Approximate values from a learned model for real and hypothetical materials:

Calculations on P4/nmm Ba2OTe(001) on Cmcm SnSe(010) with ML-r²SCAN+rVV10 (remark: this method failed a lab check) yield a work of separation of 0.43 J/m².
With ML-r²SCAN+rVV10, we obtain for a 4H silicon carbide (11-20)/cubic gallium arsenide (100) stack (remark: this method failed a lab check) a work of separation of 1.99 J/m².
With ML-r²SCAN+rVV10, we obtain for a hexagonal molybdenum disulfide (0001)/cubic titanium carbide (100) stack (remark: this method failed a lab check) a work of separation of 0.49 J/m².
Calculations on Fd-3m ZnGa2O4(110) on P63/mmc MoTe2(0001) with ML-r²SCAN+rVV10 (remark: this method failed a lab check) yield a work of separation of 0.39 J/m².
Calculations on a tetragonal calcium hydride iodide (001)/orthorhombic RbO(011) stack with ML-r²SCAN+rVV10 (remark: this method failed a lab check) yield a work of separation of 0.16 J/m².
With ML-r²SCAN+rVV10, we obtain for I4/mmm In(101) on Fd-3m MgSc2S4(100), fit 2 (remark: this method failed a lab check) a work of separation of 0.63 J/m².
With ML-r²SCAN+rVV10, we obtain for Pna21 BeSiN2(100) on P6/mmm ScB2(10-11) (remark: this method failed a lab check) a work of separation of 2.87 J/m².
With ML-r²SCAN+rVV10, we obtain for a hexagonal trititanium aluminide (0001)/cubic beryllium sulfide (111)A stack, fit 4 (remark: this method failed a lab check) a work of separation of 2.04 J/m².
Calculations on Fm-3m KCl(100) on P63/mmc WSe2(0001) with ML-r²SCAN+rVV10 (remark: this method failed a lab check) yield a work of separation of 0.23 J/m².
Calculations on a monoclinic Ta2Te3(20-1)/silicon carbide (110) [F-43m] stack with ML-r²SCAN+rVV10 (remark: this method failed a lab check) yield a work of separation of 0.45 J/m².
With ML-r²SCAN+rVV10, we obtain for a cubic indium antimonide (100)/cubic barium zirconate (100) stack (remark: this method failed a lab check) a work of separation of 0.71 J/m².
With ML-r²SCAN+rVV10, we obtain for a cubic lutetium nitride (100)/tetragonal calcium hydride bromide (001) stack (remark: this method failed a lab check) a work of separation of 0.35 J/m².
With ML-r²SCAN+rVV10, we obtain for a cubic NdHg(100)/orthorhombic disilicon dinitride oxide (110) stack (remark: this method failed a lab check) a work of separation of 2.73 J/m².
With ML-r²SCAN+rVV10, we obtain for R-3m Ba3V2O8(01-12) on Fm-3m YH2(110) (remark: this method failed a lab check) a work of separation of 1.16 J/m².
With ML-r²SCAN+rVV10, we obtain for a cubic TbZn(110)/hexagonal ruthenium(0001) stack, fit 2 (remark: this method failed a lab check) a work of separation of 3.79 J/m².
Calculations on a cubic V3Ge(111)/orthorhombic dicalcium silicide (011) stack, fit 3 with ML-r²SCAN+rVV10 (remark: this method failed a lab check) yield a work of separation of 2.33 J/m².
With ML-r²SCAN+rVV10, we obtain for Fm-3m CdF2(111) on C2/c PrNbO4(010) (remark: this method failed a lab check) a work of separation of 1.11 J/m².
With ML-r²SCAN+rVV10, we obtain for a hexagonal dihafnium sulfide (0001)/cubic lanthanum tristannide (100) stack (remark: this method failed a lab check) a work of separation of 3.04 J/m².
With ML-r²SCAN+rVV10, we obtain for Pm-3m Ba3SnO(100) on Ia-3 Y2O3(110) (remark: this method failed a lab check) a work of separation of 1.10 J/m².
With ML-r²SCAN+rVV10, we obtain for a tetragonal lanthanum oxyfluoride (100)/tetragonal zirconia(001) stack (remark: this method failed a lab check) a work of separation of 1.21 J/m².
With ML-r²SCAN+rVV10, we obtain for a hexagonal hafnium(10-11)/cubic strontium titanate (110) stack (remark: this method failed a lab check) a work of separation of 2.68 J/m².
Calculations on I41/amd Sn(101) on P63/mmc Na3P(0001) with ML-r²SCAN+rVV10 (remark: this method failed a lab check) yield a work of separation of 0.78 J/m².
Calculations on P-6m2 LiPd(0001) on F-43m BAs(111)A, fit 2 with ML-r²SCAN+rVV10 (remark: this method failed a lab check) yield a work of separation of 2.66 J/m².
Calculations on a cubic FeNi3(100)/trigonal silica(10-11) stack, fit 2 with ML-r²SCAN+rVV10 (remark: this method failed a lab check) yield a work of separation of 2.42 J/m².